| Crystal | Space group | Theory | Formation enthalpy [eV/atom] |
|---|---|---|---|
| intermetallic Y5PdAg4 | Pca21, #29 | ML-r2SCAN | -0.40 |
| Sr2Cd3Si | Pmc21 | ML-r2SCAN | -0.37 |
| B2 Mg3 N4 | R-3m, #166 | ML-r2SCAN | -1.04 |
| C10H19NO | P-1, #2 | ML-r2SCAN+rVV10 | -0.19 |
| ScMnFeGe2 | I-4m2 | ML-r2SCAN | -0.43 |
| Ge1 Sb2 Sr2 | P-4m2, #115 | ML-r2SCAN | -0.80 |
| Ge3 O2 Sr9 | P-3m1, #164 | ML-r2SCAN | -1.24 |
| V2Zn16Al | R3m | ML-r2SCAN | -0.04 |
| lanthanum palladium platinum silicide LaPd2PtSi | P4mm, #99 | ML-r2SCAN | -1.01 |
| Be7TiN6 | P-3m1 | ML-r2SCAN | -1.21 |
| Gd2Bi3As5O15 | P21 | ML-LDA | -1.89 |
| lead dithiocyanate (Pb(SCN)2) | C2/c, #15 | ML-r2SCAN+rVV10 | 0.02 |
| Ge1 Ni2 O5 | Pnnm, #58 | ML-r2SCAN+U | -1.26 |
| As32 Ga24 Ge1 Hg1 Sn3 Zn3 | F-43m, #216 | ML-r2SCAN | -0.37 |
| Cl4 Rb2 Te1 | P4/mmm, #123 | ML-r2SCAN+rVV10 | -1.59 |
| Ca2 S1 Se1 | Pnma, #62 | ML-r2SCAN | -2.30 |